| Formula | Symmetry | Case | Theory | Remark | Result |
|---|---|---|---|---|---|
| Pd5B2/gallium nitride (000-1) contact | - | - | ML-r2SCAN with HSE06 band edges | this method failed a lab check | n-type SBH 0.8 eV |
| titanium aluminum iridium carbide (Ti16Al16Ir3C21) | No. 164 | Ti–Al exchange defect, charge: 0 | ML-DFT (r2SCAN) | - | antisite pair formation energy (nearby sites) 0.6 eV |